Neural-network predictions for known or invented materials.

Calculations on Bi1 P2 S7 Tl1(120) [P2_1/c] with ML-RPBE yield an E_ads of OH (RPBE) of 1.1 eV.

Calculations on Ca2 Ga5 Rh3(101) [Ibam] with ML-r²SCAN yield a S adsorption energy (r2SCAN) of -1.8 eV.